| Crystal | Space group | Theory | Result |
|---|---|---|---|
| Fr4BrCl3 | Cmmm | ML-r2SCAN+rVV10 shifted to the HSE06 gap | α_dir(589 nm) 0 per μm |
| tetragonal Al2Au2Sr | No. 129 | ML-DFT (r2SCAN) | hyperbolic window width 0.00 eV |
| tetragonal Ca2Ge2OS6Zn | No. 113 | ML-DFT (r2SCAN) | ε_ionic 5 |
| monoclinic Co3F2N2Sr | No. 8 | ML-DFT (r2SCAN) | piezoelectric voltage constant g33 maximized over crystal orientation 64 mV m/N |